Machine-learning estimates, not calculations

zinc-blende BN in F-43m, Cu(i) migration, net charge 0 by surrogate r2SCAN -> migration barrier 0.59 eV